# Output of a DFT surrogate for known or invented materials (not first-principles results)

CsDyZr2Mn4Cu4S12 (space group C2), at 300 K by ML-r2SCAN => isotopically pure lattice thermal conductivity 0.88 W/(m K)